Estimates for ideal, clean interfaces

Crystal, Method, Remark, Ideal work of separation [J/m²]
Pm-3m NbO(100) on P4/mmm CuAu(101), ML-predicted r2SCAN+rVV10, -, 3.05
P4/nmm Bi2OS2(001) on P4mm PbTiO3(100), ML-predicted r2SCAN+rVV10, -, 1.27
Y2C(0001) (R-3m)/SnF3(111) (Fm-3m), ML-predicted r2SCAN+rVV10, this method failed a lab check: work of separation, 4.39
Nb2Se3(10-1) (P2_1/m)/Sr2Ta2O7(010) (Cmcm), ML-predicted r2SCAN+rVV10, this method failed a lab check: work of separation, 0.34
Hf(0001) (P6_3/mmc)/WC(11-20) (P-6m2), ML-predicted r2SCAN+rVV10, -, 4.97
LaRhO3(100) (Pnma)/ZnAl2O4(110) (Fd-3m), ML-predicted r2SCAN+rVV10, -, 3.26
I4/mmm Mn2Au(001) on Fm-3m NaF(100), ML-predicted r2SCAN+rVV10, this method failed a lab check: work of separation, 0.96
CaSnO3(01-12) (R-3)/Rb2PtS2(011) (Immm), ML-predicted r2SCAN+rVV10, -, 0.55